Surrogate-model predictions

A sodium interstitial beside an Au_Si substitution in 4H-SiC was studied in surrogate HSE06 (remark: shallow levels aren't counted), where its 0/-1 thermodynamic level (from VBM) equals 1.36 eV.
The P_O-Co_i pair in monoclinic ZrO2 was studied in ML-predicted HSE06 (remark: shallow levels aren't counted), where its thermodynamic 0/-1 level above the valence band equals 4.2 eV.
Within ML-estimated HSE06, As on O's site next to Ge on Si's site in HfSiO4 (I41/amd) (remark: shallow levels aren't counted) is found to have a (-1/-3) level measured from the valence band maximum of 6.26 eV.
Within ML-predicted HSE06, one Ba atom in place of a host C atom and substitutional N on the C site side by side in cubic diamond (C) (remark: shallow levels aren't counted) is found to have a +2/+1 ionization level above the VBM of 0.1 eV.